Estimates from a network trained on simulations for possibly hypothetical materials (not simulated directly):

With ML-DFT (r2SCAN), we obtain for Zr7As2Ni2 (Imm2, #44) an imaginary part of the dielectric function at 633 nm of 18.